1. Mg2AuPd2Zn5 in P4/mbm, #127: ML-r²SCAN width of hyperbolic range 0.000 eV